Estimated by a model fitted to DFT

ML-predicted r2SCAN+rVV10 predicts that hexagonal Ta₂AlC(0001)/rhombohedral SbI₃(0001) (remark: this method failed a lab check: work of separation) has a work of separation of 1.5 J/m².
ML-predicted r2SCAN+rVV10 predicts that hexagonal NdGa₂(10-11)/cubic BaF₂(111) (remark: this method failed a lab check: work of separation) has a work of separation of 0.68 J/m².
ML-predicted r2SCAN+rVV10 predicts that orthorhombic NiGe(001)/hexagonal Sr(10-11) has a work of separation of 2.13 J/m².
ML-predicted r2SCAN+rVV10 gives kagome CoSn(10-10)/WC-type ZrTe(10-10) a work of separation of 1.18 J/m².
ML-predicted r2SCAN+rVV10 predicts that bcc Mo(100)/tetragonal Ga₂AsP(001) [zincblende (100)] (remark: this method failed a lab check: work of separation) has a work of separation of 3.02 J/m².
ML-predicted r2SCAN+rVV10 predicts that tetragonal YB₄(001)/hexagonal Zr(10-10) has a work of separation of 5.67 J/m².
ML-predicted r2SCAN+rVV10 gives α-MoB(001)/cubic BP(110) (remark: this method failed a lab check: work of separation) a work of separation of 2.5 J/m².
ML-predicted r2SCAN+rVV10 gives Be(0001)/PbF₂(111) (remark: this method failed a lab check: a work of adhesion's change between two substrates) a work of separation of 0.82 J/m².
ML-predicted r2SCAN+rVV10 predicts that fcc Pt(110)/C15 ZrW₂(110) has a work of separation of 7.05 J/m².
ML-predicted r2SCAN+rVV10 gives I4/mmm NbGa3(112) on Fm-3m LaN(100) (remark: this method failed a lab check: work of separation) a work of separation of 1.87 J/m².
ML-predicted r2SCAN+rVV10 gives cubic TiC(100)/orthorhombic IrSi(010) a work of separation of 2.63 J/m².
ML-predicted r2SCAN+rVV10 gives Pnnm CrB4(100) on Pnma TaVO5(100) (remark: this method failed a lab check: work of separation) a work of separation of 2.13 J/m².